Machine-learning estimates, not calculations

Ti3Al(0001)/TaSb2(10-1) interface | estimated r2SCAN+rVV10 | work of separation 2.41 J/m²
Pm-3m LaZn(111) on I4/mmm In(101) | estimated r2SCAN+rVV10 | work of separation 1.98 J/m²
Ta6S(10-1)/CsAuCl3(112) interface | estimated r2SCAN+rVV10 (remark: this method failed a lab check: work of separation) | work of separation 2.4 J/m²
TiO2(110) (P4_2/mnm)/FeAs2(010) interface | estimated r2SCAN+rVV10 | work of separation 0.43 J/m²